## tetragonal Zr2CuGa2 (P4/mbm, No. 127)
ML-r²SCAN results
Pugh's ratio B/G: 1.63

## tetragonal SrMn7Al12GePRh2 (I4mm, No. 107)
ML-r²SCAN results
Pugh's ratio B/G: 1.40

## TiCoIrGa (I-4m2)
ML-r²SCAN results
Pugh's ratio B/G: 2.17

## cubic LiFeGa2 (Fm-3m, No. 225)
ML-r²SCAN results
Pugh's ratio B/G: 1.71

## hexagonal Ba2Ra18Sb9O7 (P-62m, No. 189)
ML-r2SCAN+rVV10 results
Pugh's ratio B/G: 2.03

## cubic Ti11Os4 (Fm-3m, No. 225)
ML-r²SCAN results
Pugh's ratio B/G: 3.38

## triclinic Ba12SiB7Pd28 (P1, No. 1)
ML-r²SCAN results
Pugh's ratio B/G: 3.05

## CaNiAl4Sb2 (Pmmm)
ML-r²SCAN results
Pugh's ratio B/G: 1.74

## Sr2PN3 (P-1)
ML-r²SCAN results
Pugh's ratio B/G: 2.00

## Sr2RhZn3Ga4 (P-4m2)
ML-r²SCAN results
Pugh's ratio B/G: 2.21

## orthorhombic MnTiVO4 (Imma, No. 74)
ML-r2SCAN+U results
Pugh's ratio B/G: 2.96

## Hf3PdPt2Al3 (P-62m)
ML-r²SCAN results
Pugh's ratio B/G: 2.26

## Mg2WPd9 (P4/mmm)
ML-r²SCAN results
Pugh's ratio B/G: 2.47

## hexagonal Mo2N3 (P63/mmc, No. 194)
ML-r²SCAN results
Pugh's ratio B/G: 1.78

## monoclinic Ba4Ge5In2 (P2/m, No. 10)
ML-r²SCAN results
Pugh's ratio B/G: 1.53

## CdSe (R3m)
ML-r2SCAN+rVV10 results
Pugh's ratio B/G: 3.86